ML estimates for known or invented materials.

ML-BEEF-vdW, on RPBE's structures predicts that a (100) slab of cubic PbY3C (Pm-3m) has an adsorption energy of O by BEEF-vdW of -3.40 eV. an ML model of the study of adsorption in HSE06+D4 (starting from r2SCAN's structures) gives the (100) surface of BaPd4Ge2 (P42/mnm) an adsorption energy of O by HSE06+D4 of -0.31 eV. ML-r2SCAN predicts that a (114) slab of tetragonal Cu3Pt2Rh2Ca2 (I-4m2) has an adsorption energy of H by r2SCAN of -0.87 eV. ML-RPBE gives a (210) slab of cubic Rh3Mo9Co3Zr (Pm-3n) an adsorption energy of OH by RPBE of -1.30 eV. ML-RPBE predicts that a (112) slab of tetragonal RuFeV4 (P4/mmm) has an adsorption energy of N by RPBE of -2.19 eV. ML-RPBE predicts that a (001) slab of tetragonal In3La4 (I4/mmm) has an adsorption energy of H by RPBE of -0.44 eV. ML-RPBE predicts that a (102) slab of tetragonal CuYAs2 (P4/nmm) has an adsorption energy of H by RPBE of -0.13 eV. an ML model of the study of adsorption in HSE06+D4 (starting from r2SCAN's structures) gives the (103) surface of YIr5Si2 (Immm) an adsorption energy of CO by HSE06+D4 of -2.64 eV. ML-RPBE predicts that a (0001) slab of hexagonal Be3Nb2O (P63/mmc) has an adsorption energy of H by RPBE of -0.76 eV. ML-r2SCAN predicts that a (11-1) slab of monoclinic Al4OsCoLa2 (P21/m) has an adsorption energy of S by r2SCAN of -2.89 eV. ML-r2SCAN gives a (01-18) slab of rhombohedral NiHfC2 (R-3m) an adsorption energy of H by r2SCAN of -0.77 eV. ML-r2SCAN gives the (010) surface of BaCa2Ni (Cmcm) an adsorption energy of CO by r2SCAN of -1.89 eV.